Estimates for ideal, clean interfaces

[surrogate r2SCAN+rVV10] Pnma PbCl2(001) on Cmcm BaZnOS(010): work of separation = 0.5 J/m²
[surrogate r2SCAN+rVV10] TaN(101̄1) [P6̄2m]/Co₂Si(001) [Pnma]: work of separation = 3.3 J/m²
[surrogate r2SCAN+rVV10] Fd-3m LaRh2(110) on Pnma GdAlO3(100) (remark: this method failed a lab check: work of separation): work of separation = 1.9 J/m²
[surrogate r2SCAN+rVV10] YSi(001) [Cmcm]/Sc₂S₃(001) [Fddd] (remark: this method failed a lab check: work of separation): work of separation = 1.5 J/m²
[surrogate r2SCAN+rVV10] ZrRu(100) [Pm3̄m]/NbGa₃(112) [I4/mmm]: work of separation = 4.1 J/m²
[surrogate r2SCAN+rVV10] V₃B₂(201) [P4/mbm]/PtGe₂(110) [Pnnm]: work of separation = 3.2 J/m²
[surrogate r2SCAN+rVV10] RuB₂(110) [Pmmn]/InGaP₂(100) [P4̄m2] [zincblende (110)] (remark: this method failed a lab check: work of separation): work of separation = 2.2 J/m²
[surrogate r2SCAN+rVV10] MgCu₂(100) [Fd3̄m]/ErSb(100) [Fm3̄m]: work of separation = 1.7 J/m²